Approximate values from a learned model for real and hypothetical materials (not first-principles results).

Q: What does ML-r2SCAN with HSE06 band edges give for interstitial P in NaBe4P3 (Cmcm) (remark: further charges may be stable)?
A: The (0/-1) level relative to the valence band maximum is 0.81 eV.

Q: What does ML-r2SCAN and r2SCAN+rVV10 give for RbHg₂InS₄ (I222, #23)?
A: The ε_inf is 5.06.

Q: What does an ML model of a dielectric-dependent hybrid + SOC give for the La₀.₅Bi₀.₅InO₃/YGaO₃ interface (substrate: LSAT(001)) (remark: this method failed a lab check)?
A: The conduction band offset Ec(YGaO₃) − Ec(La₀.₅Bi₀.₅InO₃) is 1.04 eV.

Q: What does ML-r2SCAN give for Al₅AgSe₂S₆ (P4̄2m, #111)?
A: The electron effective mass m* is 0.45 m_e.

Task: estimate the ML-r2SCAN result for an amorphous SiO₂/HfO₂ stack with a layer of gadolinium oxide at a cation areal density of 10.9×10¹⁴ cm⁻² (remark: a learned potential made the glass; this method failed a lab check; the HfO2 is largely crystalline).
Answer: change in threshold voltage -0.446 V

Q: What does ML-r2SCAN give for Ta₃MnN (Cmcm, #63)?
A: The estimated bandgap is 0.00 eV.

Task: estimate the ML-r2SCAN result for TaS2 on InGaAs2(001).
Answer: γ_int 0.39 J m-2

Task: estimate the ML-r2SCAN+rVV10 result for a neutral Sb vacancy in IrSb3 (Im-3) (Sb-rich).
Answer: defect formation enthalpy ΔHf 3.57 eV

Task: estimate the ML-r2SCAN result for ThMo₂O₈ (thorium molybdate) (P3̄m1, #164) (remark: without LO-TO splitting).
Answer: highest phonon wavenumber at q = 0 (without LO–TO splitting) 1001 cm⁻¹

Task: estimate the ML model of a learned potential result for amorphous Se63Y28Sc9 oxynitride with 27% N.
Answer: dens. 4.38 g/cm^3

Task: estimate the ML-r2SCAN result for amorphous Si51La38Al11 oxide (remark: a learned potential made the glass).
Answer: per-atom formation energy -3.29 eV per atom

Q: What does ML-HSE06 give for YbTlSeO (Pm)?
A: The estimated bandgap is 1.14 eV.

Task: estimate the ML-r2SCAN+rVV10 result for NaTlLi₂Cl₆ (R3, #146).
Answer: effective mass of holes 5.5 m_e

Task: estimate the ML-r2SCAN result for a (112̄0) slab of AlSi₄C₄N (R3m, #160).
Answer: ionization potential 5.24 eV

Q: What does an ML model of a dielectric-dependent hybrid + SOC give for the NaNbO₃/LaAlO₃ interface (substrate: NdGaO₃(001)) (remark: this method failed a lab check)?
A: The valence band offset Ev(NaNbO₃) − Ev(LaAlO₃) is -0.12 eV.

Task: estimate the ML-r2SCAN result for Zr₂Re₂OsZn (Cmcm, #63).
Answer: shear modulus G 85 GPa